Values estimated by a neural network for real and hypothetical materials.

The (0001) face of rhombohedral Mg2N2O2Ra3 (space group #166) was studied in ML-r2SCAN meta-GGA, where its valence band maximum below the vacuum level equals 1.85 eV. The (100) face of pyrochlore Hf2Nd2O7 was studied in ML-r2SCAN meta-GGA (remark: 4f levels left out), where its valence band maximum below the vacuum level equals 4.87 eV. The (01-12) surface of YIrH6 (space group P3221) was studied in ML-r2SCAN+rVV10, where its valence band maximum below the vacuum level equals 6.22 eV. The (011) face of orthorhombic O41P24V2 (space group #16) was studied in ML-r2SCAN meta-GGA, where its valence band maximum below the vacuum level equals 5.52 eV. The (131) face of orthorhombic ordered InCuSi0.5Sn0.5S4 (space group #65) was studied in ML-r2SCAN meta-GGA, where its valence band maximum below the vacuum level equals 5.55 eV. The (10-2) face of monoclinic ordered Na2Hf0.5Zr0.5Br6 (space group #5) was studied in ML-r2SCAN+rVV10, where its valence band maximum below the vacuum level equals 7.03 eV. The (10-1) face of monoclinic MoRbS2 (space group #11) was studied in ML-r2SCAN meta-GGA, where its valence band maximum below the vacuum level equals 2.70 eV. The (21-31) surface of LaYGa2O6 (space group R3c) was studied in ML-r2SCAN meta-GGA, where its valence band maximum below the vacuum level equals 6.16 eV.